{"compound": "crystalline Bi₃MoN₄ on an amorphous HfO₂ substrate, interfacial oxygen 2 nm⁻²", "method": "ML-r2SCAN meta-GGA", "remark": "a learned potential made the glass; this method failed a lab check", "effective metal work function [eV]": 4.4}
{"compound": "amorphous Ge53Si4Se43", "method": "ML-r²SCAN+D3", "remark": "a learned potential made the glass", "formation energy per atom (ΔEf) [eV atom⁻¹]": -0.1}
{"compound": "monoclinic C₄H₈N₂O₆U", "space_group": "#15", "system": "C vacancy diffusion, ion charge: 1, path: the easiest", "method": "ML-r²SCAN on a learned potential's paths", "migration barrier Em [eV]": 1.3}
{"compound": "(100) orthorhombic RbY₂CuS₄ surface", "space_group": "#63", "system": "from the bulk band edges", "method": "ML-r2SCAN meta-GGA", "ionisation energy [eV]": 4.3}
{"compound": "rhombohedral Pd₃Sn₂Se₂", "space_group": "#166", "method": "ML-r2SCAN meta-GGA", "plasma frequency ωp [eV]": 3.0}
{"compound": "(102) tetragonal AgAu₂GeTe₄ surface", "space_group": "#121", "method": "ML-r²SCAN+rVV10", "specific surface energy [J m⁻²]": 0.4}
{"compound": "hexagonal YTa₂B₆", "space_group": "#191", "method": "ML-r2SCAN meta-GGA", "ρ(300 K) [μΩ cm]": 10}
{"compound": "glassy Ti–W–B (69 at.% Ti, 6 at.% W and 25 at.% B)", "method": "ML-r2SCAN meta-GGA", "remark": "a learned potential made the glass", "formation energy per atom (E_form) [eV atom⁻¹]": -0.2}
{"compound": "CaNiAl3", "space_group": "Pnma", "method": "ML-r2SCAN meta-GGA", "plasma frequency ωp [eV]": 3.8}
{"compound": "(201̄) monoclinic SrCa₂Sn₃Te₆ surface", "space_group": "#12", "method": "ML-r²SCAN+rVV10", "specific surface energy [J m⁻²]": 0.4}
{"compound": "Nb₅Se₄ (100) [I4/m]/BeSe (110) [F4̄3m]", "method": "ML-r²SCAN+rVV10", "remark": "this method failed a lab check", "work of separation per unit area [J m⁻²]": 0.2}
{"compound": "Lu₃Bi on an amorphous SiO₂ substrate", "method": "ML-r2SCAN meta-GGA", "remark": "a learned potential made the glass; this method failed a lab check", "effective metal work function [eV]": 3.4}